These calculated values have been blurred a little, so none is exact.

Checked the approximate DFT-HSE06 metastable acceptor ionization energy (0/−1) for O-site F (F_O) in ferroelectric orthorhombic HfO2 and got 5.33 eV.
Entry for Hf on Ga's site next to interstitial O in beta-Ga2O3 (C2/m): approximate DFT-r2SCAN metastable donor level (+1/0) above Ev = 1.41 eV.
Our approximate DFT-r2SCAN estimate of the metastable double donor level (+2/+1) above Ev for a pair made of Al-site Ga and a vacant O site (Ga_Al–Va_O) in alpha-Al2O3 (R-3c, No. 167) is 2.2 eV.
We report the approximate DFT-r2SCAN metastable double donor level (+2/+1) above Ev for a pair made of Si-site As and the H interstitial (As_Si–H_i) in 4H-CSi (P63mc, No. 186) as about 2.0 eV.
The approximate DFT-r2SCAN value of the metastable donor level (+1/0) above Ev for a pair made of Sn-site Ga and O-site N (Ga_Sn–N_O) in rutile O2Sn is 0.66 eV.
Approximate DFT-HSE06 metastable double acceptor level (−1/−2) above Ev for a pair made of Ga-site Si and a vacant Ga site (Si_Ga–Va_Ga) in GaInO4Zn (P2/m, No. 10, an ordered alloy) (remark: Si_Ga–v_Ga can rearrange into a lower defect): 1.79 eV.
In approximate DFT-HSE06, the metastable double acceptor level (−1/−2) above Ev associated with a pair made of Hf-site Si and a vacant Hf site (Si_Hf–Va_Hf) in polar orthorhombic HfO2 (Pca21, No. 29) (remark: the host may rearrange around Si_Hf–v_Hf(-2)) is 2.24 eV.
Density functional theory with approximate PBE0 puts the metastable donor level (+1/0) above Ev for a vacant O site (Va_O) in sinoite (N2OSi2) at 1.53 eV.
For a system consisting of a pair made of Ga-site Cd and P-site O (Cd_Ga–O_P) in cubic GaP, the approximate DFT-r2SCAN metastable acceptor ionization energy (0/−1) is about 1.94 eV.
Approximate DFT-HSE06 | a pair made of O-site F and Hf-site Zr (F_O–Zr_Hf) in HfO2 (Pca21, No. 29) | metastable double acceptor level (−1/−2) above Ev | 5.2 eV
Approximate DFT-r2SCAN metastable acceptor ionization energy (0/−1) for a pair made of Ge-site Y and a vacant O site (Y_Ge–Va_O) in alpha-quartz GeO2 (remark: the host may rearrange around Y_Ge–v_O(-1)): about 3.2 eV.
